Within ML-r2SCAN, the SrRh/Al2O3 interface, interfacial oxygen 4.5 nm⁻² (remark: a learned potential made the glass; this method failed a lab check) is found to have an effective workfunction Φ_eff of 3.39 eV.
CaRu on amorphous HfO2 was studied in ML-r2SCAN (remark: a learned potential made the glass; this method failed a lab check), where its effective workfunction Φ_eff equals 3.30 eV.
Within ML-r2SCAN, the crystalline TaVC2/ZrO2 interface, interfacial oxygen 4.5 nm⁻² (remark: a learned potential made the glass; this method failed a lab check) is found to have an effective workfunction Φ_eff of 3.79 eV.
Within ML-r2SCAN, crystalline Al3Ta on amorphous Al2O3 with 2 O/nm² between them (remark: a learned potential made the glass; this method failed a lab check) is found to have an effective workfunction Φ_eff of 3.74 eV.